{"compound": "film of Cu3Au(100) on HfO2(001) [Pbca]", "method": "ML-r2SCAN+rVV10 with HSE06 band edges", "remark": "this method failed a lab check", "φBn [eV]": 1.49}
{"compound": "P63/mmc Ti3Al(0001) on P21/c La2SiO5(010)", "method": "ML-r2SCAN+rVV10 with HSE06 band edges", "remark": "this method failed a lab check", "φBn [eV]": 1.59}
{"compound": "film of YZn(111) on BaSnF6(11-20)", "method": "ML-r2SCAN+rVV10 with HSE06 band edges", "remark": "this method failed a lab check", "φBn [eV]": 0.40}
{"compound": "film of Ni2Si(101) on Sr3GaN3(0001)", "method": "ML-r2SCAN+rVV10 with HSE06 band edges", "remark": "this method failed a lab check", "φBn [eV]": -0.40}
{"compound": "film of hexagonal Co(0001) on SrCaSi(001)", "method": "ML-r2SCAN+rVV10 with HSE06 band edges", "remark": "this method failed a lab check", "φBn [eV]": 0.41}
{"compound": "film of V2AlC(0001) on RuSi(100)", "method": "ML-r2SCAN+rVV10 with HSE06 band edges", "remark": "this method failed a lab check", "φBn [eV]": 0.42}
{"compound": "film of LaH2(110) on MgB9N(0001)", "method": "ML-r2SCAN+rVV10 with HSE06 band edges", "remark": "this method failed a lab check", "φBn [eV]": 0.72}
{"compound": "film of WC(10-10) on As2O5(101)", "method": "ML-r2SCAN+rVV10 with HSE06 band edges", "remark": "this method failed a lab check", "φBn [eV]": 0.56}
{"compound": "Fm-3m ScS(100) on Pbcm TlF(100)", "method": "ML-r2SCAN+rVV10 with HSE06 band edges", "remark": "this method failed a lab check", "φBn [eV]": 0.03}
{"compound": "film of Pd4S(110) on NiO(100)", "method": "ML-r2SCAN+rVV10 with HSE06 band edges", "remark": "this method failed a lab check", "φBn [eV]": 2.69}
{"compound": "Pm-3m BaMoO3(111) on P63/mmc AlS(0001)", "method": "ML-r2SCAN+rVV10 with HSE06 band edges", "remark": "this method failed a lab check", "φBn [eV]": 0.37}
{"compound": "film of Sb(0001) on tetragonal BaTiO3(100)", "method": "ML-r2SCAN+rVV10 with HSE06 band edges", "remark": "this method failed a lab check", "φBn [eV]": 0.62}
{"compound": "Fm-3m NdS(100) on R-3c GaF3(01-12)", "method": "ML-r2SCAN+rVV10 with HSE06 band edges", "remark": "this method failed a lab check; 4f levels left out", "φBn [eV]": 0.71}
{"compound": "film of Nb3Si(100) on Sr3P4(010)", "method": "ML-r2SCAN+rVV10 with HSE06 band edges", "remark": "this method failed a lab check", "φBn [eV]": 0.43}
{"compound": "film of Hf2Ge(112) on WS2(0001)", "method": "ML-r2SCAN+rVV10 with HSE06 band edges", "remark": "this method failed a lab check", "φBn [eV]": 0.52}
{"compound": "film of Ag(100) on MnTe(10-12)", "method": "ML-r2SCAN+rVV10 with HSE06 band edges", "remark": "this method failed a lab check", "φBn [eV]": 0.65}